Estimated by a model fitted to DFT

## Cmcm TiSi2(010) on Pnma Ba3GeO(010)
ML-predicted r²SCAN+rVV10 results
remark: this method failed a lab check: work of separation
work of separation: 1.1 J/m²

## CuAu(101) on W2C(111) (ζ-Fe2N structure)
ML-predicted r²SCAN+rVV10 results
remark: this method has passed no lab check, and failed one on pairs that react
work of separation: 3 J/m²

## Pm-3m HfIr3(111) on P63/mmc RhTe(10-10)
ML-predicted r²SCAN+rVV10 results
work of separation: 2.7 J/m²

## Si$_{3}$N$_{4}$(10$\bar{1}$0) (P6$_{3}$/m)/KPrS$_{2}$(0001) (R$\bar{3}$m) stack
ML-predicted r²SCAN+rVV10 results
work of separation: 1 J/m²